Estimates, from a fitted model

# ML-estimated work function φ [eV]; ML-estimated thermal conductivity λ [W/(m K)]; ML-estimated shear modulus μ [GPa]
CeN3.1O3.1, 4.63 2.21 17.1
aluminum indium iodide AlInI6, 5.09 0.61 5.6
manganese cobalt oxide MnCoO2, 4.74 6.5 57
Pr0.96Ba0.04MnO3, 4.29 3.74 69
copper nickel selenide Cu1.77Ni0.23Se [No. 224], 4.99 1.45 20.3
Zr4.8Nb0.2Si3, 3.72 17.2 87
F2Au, 6.72 2.11 15.7
SbCI3N2Cl5, 5.21 0.73 4.70